# Surrogate-model predictions for real and hypothetical materials (not calculations)

ML-r²SCAN run on hexagonal Ho5Ir3 (P63/mcm) finished: R at the reflectance dip = 51.0 %
ML-r2SCAN+rVV10 shifted to the HSE06 gap run on monoclinic O9H5N3 (P21/c) finished: linear absorption coefficient (direct transitions, 589 nm) = 0.0 per μm
ML-r2SCAN+U run on monoclinic Ag2CoTeO6 (Cc) finished: electron density-of-states effective mass = 3.7 m_0
ML-r2SCAN+rVV10 run on orthorhombic RuF2Cl2 (Cmmm) finished: splitting between the lowest CB and the next like-spin CB = 0.03 eV
ML-r2SCAN shifted to the HSE06 gap run on trigonal Mg2ZnP2 (P3m1) finished: refractive index at 589 nm (E ⊥ c) = 3.35
ML-r2SCAN+rVV10 shifted to the HSE06 gap run on monoclinic CsAcSnS4 (P21/m) finished: ideal solar cell efficiency for a 0.5 μm thick absorber with direct absorption only = 0.9 %
ML-r²SCAN run on hexagonal Ho5NiCd3 (P63/mcm) finished: formation energy with SOC = -0.33 eV atom⁻¹
ML-r²SCAN run on Sc2CoCuP2 (P-6m2) finished: d ln M/d ln V = 2.86
ML-r2SCAN+SOC run on orthorhombic Na2TiTe3 (Cmcm) finished: r²SCAN energy gap with spin-orbit interaction = 0.32 eV
ML-r²SCAN run on tetragonal LuCu4Si4Ir3Rh (P-4m2) finished: interband contribution to ε2 at 3 eV = 12.3
ML-r2SCAN+rVV10 shifted to the HSE06 gap run on orthorhombic V3InS2O12 (P21212) finished: optical constant n at 589 nm = 2.00
ML-r²SCAN run on Ti2Ni2Au (P4/mbm) finished: real part of the dielectric constant at a wavelength of 633 nm = 8.8